ML estimates for possibly hypothetical materials.

melt-quenched amorphous calcium silicon oxynitride (Si/(Ca+Si) = 0.37, N/(N+O) = 0.28); ML-r2SCAN+rVV10 (remark: a learned potential made the glass); mean coordination of the cations: 5.18
Ce$_{2}$NF in R$\bar{3}$m; ML-DFT (r2SCAN); interband ε2 (0.5 eV): 47
WCuAl$_{2}$Ir$_{2}$ in Pmma; ML-DFT (r2SCAN); net magnetic moment: 0.000 μB per atom
cubic PbSe (111)/orthorhombic SrGa$_{2}$Te$_{4}$ (010) interface; ML-r2SCAN+rVV10; interface dipole: 0.35 eV